Estimates for ideal, clean interfaces

According to estimated r2SCAN+rVV10, Fm-3m PbSe(100) on R-3m LaCuO2(11-20) has an ideal work of separation of 0.62 J/m^2.
At the estimated r2SCAN+rVV10 level, tetragonal NbGa3 (101) covered by orthorhombic Ni2Si (001) shows an ideal work of separation of 3.85 J/m^2.
According to estimated r2SCAN+rVV10, cubic AlP (100) covered by tetragonal BaWO4 (112) has an ideal work of separation of 1.22 J/m^2.
At the estimated r2SCAN+rVV10 level, hexagonal Mg (0001) covered by monoclinic NbSb2 (10-1) shows an ideal work of separation of 1.12 J/m^2.
At the estimated r2SCAN+rVV10 level, trigonal ZrS2 (0001) covered by cubic InTe (111) (remark: this method failed a lab check: work of separation) shows an ideal work of separation of 0.42 J/m^2.
At the estimated r2SCAN+rVV10 level, Pm-3m YMg(111) on P4/nmm CaHBr(001) (remark: this method failed a lab check: work of separation) shows an ideal work of separation of 0.39 J/m^2.
According to estimated r2SCAN+rVV10, Pnma Nb2C(100) on P2/c MgWO4(010) (remark: this method failed a lab check: work of separation) has an ideal work of separation of 2.08 J/m^2.
According to estimated r2SCAN+rVV10, tetragonal GeO2 (100) covered by cubic Ca4Al6O13 (100) has an ideal work of separation of 1.01 J/m^2.
At the estimated r2SCAN+rVV10 level, Fd-3m SrPd2(100) on Cmcm InBr(010) (remark: this method failed a lab check: work of separation) shows an ideal work of separation of 1.51 J/m^2.
At the estimated r2SCAN+rVV10 level, I41/amd ThCl4(001) on Fm-3m NaBr(100) shows an ideal work of separation of 0.26 J/m^2.
According to estimated r2SCAN+rVV10, P63/mmc ZrNi3(10-10) on I4/mmm La2O2Te(102) (remark: this method failed a lab check: work of separation) has an ideal work of separation of 1.67 J/m^2.
At the estimated r2SCAN+rVV10 level, Pm-3m Ca3SnO(100) on I4/mmm Sr4P2O(001) shows an ideal work of separation of 0.83 J/m^2.